A fitted model's guesses for known or invented materials.

Q: What does ML-r2SCAN give for a neutral Va_Fe center in rhombohedral Fe₇Ge₄ (space group R3̄m) (at the Fe-rich extreme)?
A: The formation energy is 0.29 eV.

Q: What does ML-r2SCAN+rVV10 give for a neutral Va_In center in monoclinic In₂PbSe₄ (space group C2/m) (at the In-rich extreme)?
A: The formation energy is 2.90 eV.

Task: estimate the ML-r2SCAN result for a neutral Va_O center in rhombohedral Np₃AmO₈ (space group R3̄m) (at the O-rich extreme).
Answer: formation energy 4.34 eV

Task: estimate the ML-r2SCAN result for a neutral Va_Ge center in orthorhombic DyCoGe (space group Pnma) (at the Ge-rich extreme).
Answer: formation energy 3.46 eV

Q: What does ML-r2SCAN give for a neutral Va_O center in trigonal BaSiTeO₆ (space group P312) (at the O-rich extreme)?
A: The formation energy is 2.97 eV.

Q: What does ML-r2SCAN+rVV10 give for a neutral Va_Se center in monoclinic Cs₂SnSe₂Te (space group C2/m) (at the Se-rich extreme)?
A: The formation energy is 1.34 eV.

Task: estimate the ML-r2SCAN result for a neutral Va_Ni center in hexagonal MgNi₃B₂ (space group P6₄22) (at the Ni-rich extreme).
Answer: formation energy 2.11 eV

Q: What does ML-r2SCAN give for a neutral Va_Y center in hexagonal CaYNiF₇ (space group P6₃mc) (at the Y-rich extreme)?
A: The formation energy is 15.96 eV.

Q: What does ML-r2SCAN give for a neutral Va_Sn center in monoclinic CaMgSnO₄ (space group P2₁/m) (at the Sn-rich extreme)?
A: The formation energy is 9.46 eV.

Task: estimate the ML-r2SCAN+U result for a neutral Va_S center in triclinic FeGa₇(BAs₄S₁₆)(AsS₄)₅ (space group P1) (at the S-rich extreme).
Answer: formation energy 0.59 eV

Q: What does ML-HSE06 give for a neutral Va_S center in monoclinic Na₂CeNpS₄ (space group P2/m) (at the S-rich extreme)?
A: The formation energy is 4.86 eV.

Q: What does ML-r2SCAN give for a neutral Va_Ag center in orthorhombic La₆Ir₂Ag (space group Immm) (at the Ag-rich extreme)?
A: The formation energy is 0.93 eV.

Q: What does ML-r2SCAN give for a neutral Va_Cu center in orthorhombic CuAsS (space group Pnma) (at the Cu-rich extreme)?
A: The formation energy is 0.39 eV.

Q: What does ML-r2SCAN give for a neutral La vacancy in La3Rh (space group Pnma) (La-rich)?
A: The formation energy is 1.77 eV.

Task: estimate the ML-r2SCAN result for a neutral Va_N center in trigonal Li₃₂Ti₁₆AsN₃₁ (space group P3m1) (at the N-rich extreme).
Answer: formation energy 3.17 eV

Q: What does ML-r2SCAN give for a neutral Sb vacancy in Sb2SiSn (space group Fm-3m) (Sb-rich)?
A: The formation energy is 0.53 eV.

Q: What does ML-r2SCAN give for a neutral Mg vacancy in Mg3Cu5 (space group C2/m) (Mg-rich)?
A: The formation energy is 1.31 eV.

Q: What does ML-r2SCAN give for a neutral Va_Ni center in cubic Ni₂VAu (space group Fm3̄m) (at the Ni-rich extreme)?
A: The formation energy is 0.90 eV.

Q: What does ML-r2SCAN+U give for a neutral Va_O center in monoclinic Li₄Ni₂Hf₃O₁₀ (space group C2/c) (at the O-rich extreme)?
A: The formation energy is 6.24 eV.

Task: estimate the ML-r2SCAN result for a neutral Va_Se center in rhombohedral K₂NiSeO (space group R3̄m) (at the Se-rich extreme).
Answer: formation energy 3.85 eV

Task: estimate the ML-r2SCAN result for a neutral Va_Cd center in monoclinic CdGe₃O₇ (space group P2₁/m) (at the Cd-rich extreme).
Answer: formation energy 6.60 eV

Q: What does ML-r2SCAN give for a neutral Ir vacancy in CaIr2In7 (space group I4/mmm) (Ir-rich)?
A: The formation energy is 1.08 eV.

Task: estimate the ML-r2SCAN result for a neutral Va_Mg center in rhombohedral Mg₂Ga₂O₅ (space group R3m) (at the Mg-rich extreme).
Answer: formation energy 8.74 eV

Task: estimate the ML-r2SCAN result for a neutral Va_Ba center in orthorhombic BaLu₂S₄ (space group Pnma) (at the Ba-rich extreme).
Answer: formation energy 7.16 eV